Estimated by a model fitted to DFT

Within ML-HSE06, Si at an O site beside a Se_O substitution in HfO2 [Pca21] is found to have a binding energy for Se_O(0) + Si_O(+4) → Se_O–Si_O(+4) of 1.33 eV.